compound  symmetry  functional  remark  top optical phonon [cm⁻¹]
TiGe3  Cmcm  ML-r²SCAN  without LO-TO splitting  287
Mn3Ni  Pmmn  ML-r²SCAN  without LO-TO splitting  269
Zr5GaSn2  Pma2  ML-r²SCAN  without LO-TO splitting  246
Mn2Na12Se7S  P63mc  ML-r²SCAN  without LO-TO splitting  273
RbBaPO4  Pnma  ML-r²SCAN  without LO-TO splitting  1062
Ca6AsP3  R3  ML-r2SCAN+rVV10  without LO-TO splitting  290
Rb3Cs3SrI8  R-3m  ML-r2SCAN+rVV10  without LO-TO splitting  127
MoCu3O3  Pmma  ML-r²SCAN  without LO-TO splitting  711
PdBiTe  P213  ML-r2SCAN+rVV10  without LO-TO splitting  157
NiAgYF6  P-31c  ML-r2SCAN+U  without LO-TO splitting  492
BaAgP  P63/mmc  ML-r²SCAN  without LO-TO splitting  217
Mg5SeO4  R3m  ML-r2SCAN+rVV10  without LO-TO splitting  618
Pd3TiSi4  P21/m  ML-r²SCAN  without LO-TO splitting  411
C10H17N3O4  P21  ML-r2SCAN+rVV10  without LO-TO splitting  3390
Mg4Ca3Sr3Te4As4  P63/mmc  ML-r²SCAN  without LO-TO splitting  327
V2MgO6  P42/mnm  ML-HSE06  without LO-TO splitting  878
C10H17NO6  P21  ML-r²SCAN  without LO-TO splitting  3289
CuScOS  R-3m  ML-r²SCAN  without LO-TO splitting  537
C17H19IN2O  P-1  ML-PBE0  without LO-TO splitting  3248
Nb2Mn5TeO13  Pccm  ML-r2SCAN+U  without LO-TO splitting  839
LaC2Rh  P21  ML-r²SCAN  without LO-TO splitting  1456
MgSc2S4  P2/m  ML-r²SCAN  without LO-TO splitting  366
Bi2SeO6  Aea2  ML-r²SCAN  without LO-TO splitting  816
MgGd2O4  I4/mmm  ML-r2SCAN+U  without LO-TO splitting  677
WNiRa2O6  Fm-3m  ML-r2SCAN+U  without LO-TO splitting  795
MnVAs2O8F2  P-1  ML-r2SCAN+U  without LO-TO splitting  982
CoSr2Si2O7  P-421m  ML-r2SCAN+U  without LO-TO splitting  1019
MoSiAs  Pnma  ML-r²SCAN  without LO-TO splitting  430
CuTi16V7O40  P-1  ML-r2SCAN+U  without LO-TO splitting  736
ReSnO4  R-3m  ML-r²SCAN  without LO-TO splitting  808
Nb2Ti3Li2O12  P21/c  ML-HSE06  without LO-TO splitting  959
Dy2GeWO8  I-4  ML-r²SCAN  without LO-TO splitting  872